Machine-learning estimates, not calculations

Within estimated HSE, K on Hf's site next to Y on Hf's site in monoclinic HfO2 (space group P21/c) (remark: shallow levels aren't counted) is found to have a transition level ε(1+/0) measured from the VBM of 0.44 eV.